# Output of a DFT surrogate for known or invented materials

Formula, Method, Remark, Result
a-HfZrO₄ on an InAlAs₂ substrate, ML-r2SCAN with hybrid band edges, a learned potential made the glass; this method failed a lab check, conduction-band edge of HfZrO₄ above that of InAlAs₂ 1.6 eV
a-Ge₀.₇Nb₀.₃O₂.₁₅ on a 4H-SiC substrate, ML-r2SCAN with hybrid band edges, a learned potential made the glass; this method failed a lab check, conduction-band edge of Ge₀.₇Nb₀.₃O₂.₁₅ above that of 4H-SiC 0.4 eV
a-Si₀.₇Zr₀.₃O₂ on a ML MoSe₂ substrate, ML-r2SCAN with hybrid band edges, a learned potential made the glass; this method failed a lab check, conduction-band edge of Si₀.₇Zr₀.₃O₂ above that of MoSe₂ 2.1 eV
a-Lu₂O₃ on an InAs substrate, ML-r2SCAN with hybrid band edges, a learned potential made the glass; this method failed a lab check, conduction-band edge of Lu₂O₃ above that of InAs 3.1 eV
amorphous Ba0.7Sc0.3O1.15 on GaN, ML-r2SCAN with hybrid band edges, a learned potential made the glass; this method failed a lab check, conduction-band edge of Ba₀.₇Sc₀.₃O₁.₁₅ above that of GaN 1.2 eV
a-Nb₀.₆Si₀.₄O₂.₃ on a ML MoS₂ substrate, ML-r2SCAN with hybrid band edges, a learned potential made the glass; this method failed a lab check, conduction-band edge of Nb₀.₆Si₀.₄O₂.₃ above that of MoS₂ 0.7 eV
a-Si₀.₇Al₀.₃O₁.₈₅ on a Ge substrate, ML-r2SCAN with hybrid band edges, a learned potential made the glass; this method failed a lab check, conduction-band edge of Si₀.₇Al₀.₃O₁.₈₅ above that of Ge 4.3 eV
a-Hf₀.₉Mg₀.₁O₁.₃₈N₀.₃₅ on a GaN substrate, ML-r2SCAN with hybrid band edges, a learned potential made the glass; this method failed a lab check, conduction-band edge of Hf₀.₉Mg₀.₁O₁.₃₈N₀.₃₅ above that of GaN 1.3 eV
amorphous TiZrO4 on 4H-SiC, ML-r2SCAN with hybrid band edges, a learned potential made the glass; this method failed a lab check, conduction-band edge of TiZrO₄ above that of 4H-SiC -0.2 eV
a-HfO₂ on a GaP substrate, ML-r2SCAN with hybrid band edges, a learned potential made the glass; this method failed a lab check, conduction-band edge of HfO₂ above that of GaP 1.5 eV
a-Sc₀.₉P₀.₁O₁.₆ on a 4H-SiC substrate, ML-r2SCAN with hybrid band edges, a learned potential made the glass; this method failed a lab check, conduction-band edge of Sc₀.₉P₀.₁O₁.₆ above that of 4H-SiC 1.0 eV
a-Al₀.₅P₀.₅O₁.₄₅N₀.₃₆ on a GaN substrate, ML-r2SCAN with hybrid band edges, a learned potential made the glass; this method failed a lab check, conduction-band edge of Al₀.₅P₀.₅O₁.₄₅N₀.₃₆ above that of GaN 3.7 eV
a-Sc₀.₆Ga₀.₄O₀.₉₁N₀.₃₉ on a GaN substrate, ML-r2SCAN with hybrid band edges, a learned potential made the glass; this method failed a lab check, conduction-band edge of Sc₀.₆Ga₀.₄O₀.₉₁N₀.₃₉ above that of GaN 1.0 eV
a-Sn₀.₈Ga₀.₂O₁.₉ on a 4H-SiC substrate, ML-r2SCAN with hybrid band edges, a learned potential made the glass; this method failed a lab check, conduction-band edge of Sn₀.₈Ga₀.₂O₁.₉ above that of 4H-SiC -1.8 eV
a-La₀.₆B₀.₄O₁.₅ on a GaN substrate, ML-r2SCAN with hybrid band edges, a learned potential made the glass; this method failed a lab check, conduction-band edge of La₀.₆B₀.₄O₁.₅ above that of GaN 2.4 eV
a-Hf₀.₉Sc₀.₁O₁.₉₅ on a GaN substrate, ML-r2SCAN with hybrid band edges, a learned potential made the glass; this method failed a lab check, conduction-band edge of Hf₀.₉Sc₀.₁O₁.₉₅ above that of GaN 1.9 eV